ML estimates (not first-principles results).

## calcium iron tantalum oxide Ca3FeTa2O9 [C2/m]
ML-r²SCAN+U results
formation energy: -3.16 eV/atom

## mercury beryllium telluride HgBe7Te8 [P3m1], H in an interstitial position (H_{i})
an ML model of the study of a defect (r²SCAN+rVV10, against HSE06's band edges) results
remark: further charges may be stable
E_f(defect) at EF = (EV + EC)/2 for the most favorable chemical potentials: 1.37 eV

## Ga4Ge4TeSe2S [Cm], antisite Ga on the S sublattice (Ga_{S})
ML-DD-RSH-CAM results
remark: further charges may be stable
(0/1-) defect level above the top of the valence band: 0.53 eV

## BaTi5O11 [P21/c], interstitial H
an ML model of the study of a defect (r²SCAN, against HSE06's band edges, with one trapped carrier's self-interaction removed) results
remark: further charges may be stable
E_f(defect) at EF = (EV + EC)/2 for the most favorable chemical potentials: -0.38 eV

## Gd3Ge4BiO14 [C2/m], (110) facet
an ML model of the study of adsorption in HSE06+D4 (starting from r²SCAN+rVV10's structures) results
E_ads of CO (HSE06+D4): -0.64 eV

## EuCaAgSn intermetallic [F-43m]
ML-r2SCAN results
estimated electronic band gap: 0.00 eV

## lanthanum chromium titanium oxide LaCr3Ti4O12 [Im-3]
ML-r²SCAN+U results
remark: without LO-TO splitting
highest phonon wavenumber at q = 0 (without LO–TO splitting): 673 cm⁻¹

## ScAu/c-BN (001) Schottky junction
ML-r2SCAN results
interfacial energy per unit area (γ_int): 2.01 J m⁻²

## YbInO3 [Pnma]
ML-r2SCAN results
me*: 25.2 mₑ

## strontium yttrium silver sulfide Sr2YAg5S6 [C2/m]
ML-r2SCAN results
G: 22.6 GPa

## magnesium hafnium niobium nitride Mg3HfNb3N8 [R-3m]
ML-r2SCAN results
Drude plasma frequency: 3.05 eV

## amorphous SiO2/HfO2 with a mixed-oxide dipole layer (75% Dy, 25% Ce)
ML-r2SCAN results
remark: a learned potential made the glass; this method failed a lab check; the HfO2 is largely crystalline
threshold-voltage change (ΔVTH): -0.437 V

## MnNdPS [P4/nmm]
ML-HSE06 results
remark: 4f levels left out
estimated electronic band gap: 0.79 eV

## BaTiO3/K0.5Ag0.5NbO3 on Sr0.5Pb0.5Sn0.75Ti0.25O3(001)
an ML model of a dielectric-dependent hybrid+SOC results
remark: this method failed a lab check
conduction band offset of K0.5Ag0.5NbO3 with respect to BaTiO3: -0.36 eV

## KGaCr2O8 [C2/m], interstitial O
ML-r²SCAN with HSE06 band edges results
remark: further charges may be stable
(0/1-) defect level above the top of the valence band: 3.09 eV

## Ni2B/CdZnTe2 (001) Schottky junction
ML-r2SCAN results
interfacial energy per unit area (γ_int): 1.43 J m⁻²